Output of a DFT surrogate for materials that may not exist (not first-principles results):

[ML-r2SCAN+rVV10] PaH22C13BrO3 in P-1: me* = 45 m_0
[ML-r2SCAN+rVV10] Cl2GeH in C2/m, monoclinic: me* = 0.75 m_0
[ML-r2SCAN+rVV10, without spin-orbit coupling, over all directions] Cs2Cu2NpTe4 in C2/m, monoclinic: me* = 2.9 m_0
[ML-r2SCAN+U] BaF6MgV in C2, monoclinic: me* = 0.59 m_0
[ML-r2SCAN+rVV10] Li8OBr3I3 in R-3m: me* = 0.42 m_0
[ML-r2SCAN+rVV10] CaHgTe2 in Pmn21, orthorhombic: me* = 0.163 m_0
[ML-r2SCAN+rVV10] Ca4PBr5 in C2/m: me* = 0.56 m_0
[ML-r²SCAN] Ca2Ge8O24Sn3 in P-4b2, tetragonal: me* = 0.36 m_0
[ML-r2SCAN+rVV10] Ge4O3S6 in P21/m, monoclinic: me* = 0.67 m_0
[ML-r²SCAN] Ca4MnN4 in P-1, triclinic: me* = 2.8 m_0
[ML-r²SCAN] Sr12Hg17O29 in F-43m: me* = 0.54 m_0
[ML-r2SCAN+rVV10] CuRb3Te2 in R-3c, rhombohedral: me* = 0.36 m_0
[ML-r²SCAN] Cd3NdP3 in C2, monoclinic: me* = 0.49 m_0
[ML-r2SCAN+rVV10] K3ThAsCl10 in Cc: me* = 11.6 m_0
[ML-r2SCAN+rVV10] Cs5BrF4 in C2/m: me* = 0.45 m_0
[ML-r²SCAN] Co3IrS8Zn2 in P-43m, cubic: me* = 0.98 m_0